Properties predicted by machine learning for real and hypothetical materials (not calculations):

According to ML-r2SCAN, Mg5Ga2 on AlGaAs2(110) has an interfacial energy of 0.32 J/m².